Estimated by a model fitted to DFT

Task: estimate the surrogate HSE result for the sodium-manganese pair (Na_{i}–Mn_{i}) in diamond cubic silicon (remark: shallow levels aren't counted).
Answer: (+2/+1) defect level below the bottom of the conduction band 0.49 eV

Q: What does ML-HSE give for the oxygen-phosphorus pair (O_{i}–P_{O}) in hafnia [Pca21] (remark: shallow levels aren't counted)?
A: The (+5/+3) defect level below the bottom of the conduction band is 4.36 eV.

Q: What does ML-predicted HSE give for C on Si's site next to interstitial Li in alpha-quartz SiO2 [P3221] (remark: shallow levels aren't counted)?
A: The (0/-1) defect level above the top of the valence band is 5.82 eV.

Task: estimate the ML-estimated HSE result for the sodium-sulfur pair (Na_{i}–S_{As}) in zinc-blende gallium(III) arsenide [F-43m] (remark: shallow levels aren't counted).
Answer: (+2/0) defect level above the top of the valence band 1.12 eV

Q: What does ML-r²SCAN give for vacancy-mediated molybdenum diffusion on the silver sublattice in fcc elemental silver?
A: The migration barrier is 0.71 eV.

Q: What does estimated HSE give for Cu migration by the interstitial mechanism in WS2 [P63/mmc] (bulk 2H, charge 0)?
A: The migration barrier is 0.76 eV.

Q: What does surrogate HSE give for the chlorine-phosphorus pair (Cl_{i}–P_{Zn}) in wurtzite zinc(II) oxide?
A: The binding energy (P_{Zn}^••• + Cl_{i}^• → (P_{Zn}-Cl_{i})^••••, positive = bound) is -1.34 eV.

Q: What does surrogate HSE give for the vacancy-rhenium pair (VZr–ReZr) in m-zirconium dioxide (remark: shallow levels aren't counted)?
A: The (+2/-1) defect level above the top of the valence band is 1.33 eV.

Q: What does ML-predicted r²SCAN give for vacancy-mediated copper diffusion on the gallium sublattice in zinc-blende gallium antimonide (charge state +1)?
A: The migration barrier is 1.35 eV.

Q: What does ML-estimated HSE give for the boron-aluminum pair (BSi–AlGe) in zinc-blende SiGe (ordered alloy structure)?
A: The binding energy (neutral pair from neutral constituents, positive = bound) is -0.1 eV.

Task: estimate the ML-HSE result for As on Si's site next to interstitial Na in β-Si3N4 [P63/m] (remark: shallow levels aren't counted).
Answer: (0/-2) defect level above the top of the valence band 4.45 eV

Q: What does estimated HSE give for the magnesium-carbon pair (MgBe–CO) in wurtzite beryllia [P63mc]?
A: The binding energy (neutral pair from neutral constituents, positive = bound) is 0.45 eV.